Estimates for ideal, clean interfaces

crystal	theory	remark	work of separation [J/m²]
film of hexagonal YCu5(0001) on cubic AuZn(111)	ML-r2SCAN+rVV10	-	2.89
film of cubic TiNiSn(110) on tetragonal LaOF(001)	ML-r2SCAN+rVV10	-	1.48
film of hexagonal Re(10-11) on palmierite-type Ba3P2O8(0001)	ML-r2SCAN+rVV10	this method failed a lab check: work of separation	0.75
film of tetragonal Cu2HgSiTe4(103) on rhombohedral MoS2(0001)	ML-r2SCAN+rVV10	-	0.25
P63/mmc Hf2S(10-10) on Fm-3m NdTe(100)	ML-r2SCAN+rVV10	-	1.04
film of fcc Cu(111) on cubic PrN(100)	ML-r2SCAN+rVV10	this method failed a lab check: work of separation	1.46
film of body-centered cubic V(100) on rhombohedral Sr2NI(0001)	ML-r2SCAN+rVV10	this method failed a lab check: work of separation	0.41
film of tetragonal PdHg(111) on hexagonal Co(0001)	ML-r2SCAN+rVV10	-	2.82
film of hexagonal Ru(10-10) on hexagonal NbB2(10-11)	ML-r2SCAN+rVV10	-	4.95
film of cubic YPt3(100) on tetragonal BaMoO4(001)	ML-r2SCAN+rVV10	this method failed a lab check: work of separation	1.23
film of tetragonal PbClF(001) on tetragonal MgH2(100)	ML-r2SCAN+rVV10	-	0.3
I4/mcm Ta2B(001) on I-42d AgGaS2(101)	ML-r2SCAN+rVV10	this method failed a lab check: work of separation	3.03
V(110)/TaN-ended TaN(0001) (ε-TaN structure)	ML-r2SCAN+rVV10	this method has passed no lab check, and failed one on pairs that react	4.77
film of face-centered cubic Au(110) on tetragonal Ti4O5(100)	ML-r2SCAN+rVV10	-	2.36
film of orthorhombic La2TiO5(100) on PuBr3-type DyCl3(001)	ML-r2SCAN+rVV10	-	0.81
film of tetragonal Hf2Ge(101) on tetragonal MoSi2(001)	ML-r2SCAN+rVV10	-	3.43
film of orthorhombic PtGe(101) on hexagonal MnSb(10-10)	ML-r2SCAN+rVV10	-	1.69
film of cubic CoSi2(111) on orthorhombic GeSe(100)	ML-r2SCAN+rVV10	this method failed a lab check: work of separation	0.7
Fm-3m Cu(111) on Pm-3m TbMg(110)	ML-r2SCAN+rVV10	-	2.69
film of tetragonal VNi3(001) on tetragonal K2PtCl4(001)	ML-r2SCAN+rVV10	this method failed a lab check: work of separation	0.31
film of hexagonal Ti2AlC(0001) on rhombohedral Ti5Al2C3(0001)	ML-r2SCAN+rVV10	-	4.66
film of monoclinic Pt6Si5(001) on tetragonal Ni3P(110)	ML-r2SCAN+rVV10	-	2.82
film of tetragonal Ta2B(101) on tetragonal TiAlN2(001) [rock salt (100)]	ML-r2SCAN+rVV10	-	3.97
film of cubic AlSb(100) on monoclinic GaTe(20-1)	ML-r2SCAN+rVV10	-	0.27
film of B32 LiGa(111) on tetragonal Zr5Te4(100)	ML-r2SCAN+rVV10	-	0.55
film of cubic SrMg(100) on B1 LiF(100)	ML-r2SCAN+rVV10	this method failed a lab check: work of separation	0.33
Pnma SrZrO3(101) on P4/nmm BaZrN2(001)	ML-r2SCAN+rVV10	-	2.67
film of tetragonal SrGa4(103) on orthorhombic Ag2BaSnS4(010)	ML-r2SCAN+rVV10	this method failed a lab check: work of separation	0.83
Im-3m Fe(111) on Fm-3m SnF3(111)	ML-r2SCAN+rVV10	this method failed a lab check: work of separation	1.19
film of cubic TbHg(100) on hexagonal Sr(10-11)	ML-r2SCAN+rVV10	-	1.43
film of cubic ScSb(100) on rhombohedral Bi2Se3(0001)	ML-r2SCAN+rVV10	this method failed a lab check: work of separation	0.28
film of rhombohedral Bi(01-12) on L12 NbRh3(110)	ML-r2SCAN+rVV10	-	2.77